Output of a DFT surrogate for known or invented materials.

ML-r2SCAN with HSE06 band edges gives a phosphorus-site vacancy in ordered Ga₀.₂₅Al₀.₇₅P in P-43m, cubic (remark: further charges may be stable) an acceptor ionization energy (0/1-) of 1.64 eV. ML-DFT (r2SCAN) predicts that amorphous Al67Hf20Zr13 oxynitride with 46% N (remark: a learned potential made the glass) has a zero-frequency dielectric constant of 14.7. ML-DFT (r2SCAN) gives a neutral oxygen-site vacancy in KNa₃RuO₅ in C2/m, monoclinic (O-rich limit) a ΔEf of 2.03 eV. ML-DFT (r2SCAN) gives CaSb₅ in P6/mmm, hexagonal an estimated band gap of 0.00 eV.